Estimates, from a fitted model

ML-estimated isotropic shear modulus [GPa]:
Cs₂Cu₂Bi₂S₅: 16.5
Mg₂Bi₀.₀₀₁₅Si₀.₇₉Sn₀.₂Sb₀.₀₀₈₅: 44.3
Zn3As2C3O14: 26.4
Li₄Fe₂O₅: 59
Al₂Cu₀.₄₃Fe₀.₅₇O₄: 91
PrCoC₂: 76
Fe₂.₉₂₅Ca₀.₀₈₁Co₀.₀₀₂₁Mg₀.₀₆₆₉Al₁.₉Si₃O₁₂: 94
Ti6Al0.7Ga0.3SiTe4: 44.7
H₄CuSO₆: 19.7
Ca0.94Sr0.06CO3: 33.3
SiB₁₀H₁₉: 6.2
Cr₂AlB: 127
Mg₆SbP₅O₂₀: 54
HBa₄(AlN₂)₃: 39.8
aluminum monosulfide: 21.3
Cs₁.₉₄Rb₀.₀₆O: 6.2
Cr₆Mo₃H₂O₁₉: 64
Ga0.32B0.68 (space group Fm-3m): 83
CaH₄TeO₆ (space group #15): 27.6
ErGa4Ni: 49.1
Zr₈Cr: 32.1
Ti₃.₁₂₄Co₀.₃₂₁₆Al₀.₄₈₂₄Si₀.₀₇₂: 53
AlFe2C: 96
Mg0.9Ni0.1: 22.6
K₃La₂AlH₁₂: 18.1
Pd₀.₇₅Ir₀.₂₅: 76
K₂AsF₇: 9.4
AlBrO: 27.1
LaIn₀.₄₄Si₄.₅₆: 45.0
Ho₂CN₂O₂: 33.3
Sr₃Be₂Sb₆O₂₀: 64
thulium(III) telluride: 23.7